Estimates, from a fitted model

# ML-estimated Debye temperature Θ_D [kelvin]; ML-estimated melting temperature T_m [kelvins]; ML-estimated energy of formation [eV/at.]; ML-estimated CTE [10⁻⁶/K]; ML-estimated thermal conductivity [W/(m K)]
Ba0.92Ni4Sb4.47Sn7.53: 263, 1057, -0.33, 14.0, 17.0
As2 Ba1 Te2 (I4/mmm, #139): 178, 1067, -0.79, 18.3, 0.79
BaHoAgTe3: 174, 1451, -1.39, 15.4, 0.80
Al3 Ge1 Pd1 (P213, #198): 371, 1094, -0.48, 13.3, 24.2
KTbSe2: 236, 1717, -2.00, 16.3, 2.67
Sn0.8Te0.8Pb0.2S0.2: 185, 963, -0.34, 19.6, 0.73
B1 S1 Ti2 (P63/mmc, #194): 650, 2242, -1.24, 8.7, 30.4
Cd3Hf: 228, 1293, -0.09, 15.2, 45.5